According to ML-r²SCAN, Si$_{0.56}$Al$_{0.36}$Ti$_{0.08}$O$_{1.82}$ glass (remark: a learned potential made the glass) has an estimated electronic band gap taking tail states into account of 3.20 eV.
At the ML-r2SCAN+D3 level, Ga$_{0.06}$Ge$_{0.64}$As$_{0.04}$Se$_{0.26}$ glass (remark: a learned potential made the glass) shows an estimated electronic gap not counting tail states of 1.33 eV.
At the ML-r²SCAN level, tantalum silicon scandium oxynitride glass (Si/(Ta+Si+Sc) = 0.22, Sc/(Ta+Si+Sc) = 0.19, N/(N+O) = 0.12) (remark: a learned potential made the glass) shows an estimated electronic band gap taking tail states into account of 3.15 eV.
At the ML-HSE06 level, Si$_{0.73}$Sr$_{0.27}$O$_{1.73}$ glass (remark: a learned potential made the glass) shows an estimated electronic band gap taking tail states into account of 5.39 eV.
According to ML-HSE06, Ta$_{0.39}$Y$_{0.38}$Si$_{0.23}$O$_{2.01}$ glass (remark: a learned potential made the glass) has an estimated electronic band gap taking tail states into account of 5.07 eV.
At the ML-HSE06 level, Si$_{0.83}$Y$_{0.17}$O$_{1.92}$ glass (remark: a learned potential made the glass) shows an estimated electronic band gap taking tail states into account of 6.00 eV.
According to ML-r2SCAN+D3, Sb$_{0.32}$Te$_{0.31}$Se$_{0.28}$S$_{0.09}$ glass (remark: a learned potential made the glass) has an estimated electronic gap not counting tail states of 1.10 eV.
According to ML-r2SCAN+D3, amorphous Ge28Sb8Se64 (remark: a learned potential made the glass) has an estimated electronic gap not counting tail states of 1.68 eV.
At the ML-r2SCAN+D3 level, Ge$_{0.27}$Te$_{0.05}$Se$_{0.68}$ glass (remark: a learned potential made the glass) shows an estimated electronic gap not counting tail states of 1.69 eV.
According to ML-HSE06, amorphous Ge20Sb28Si10Se17Te25 (remark: a learned potential made the glass) has an estimated electronic gap not counting tail states of 1.41 eV.
At the ML-HSE06 level, lanthanum silicon titanium oxynitride glass (Si/(La+Si+Ti) = 0.35, Ti/(La+Si+Ti) = 0.04, N/(N+O) = 0.17) (remark: a learned potential made the glass) shows an estimated electronic band gap taking tail states into account of 4.24 eV.
At the ML-HSE06 level, As$_{0.43}$Te$_{0.37}$S$_{0.2}$ glass (remark: a learned potential made the glass) shows an estimated electronic gap not counting tail states of 1.63 eV.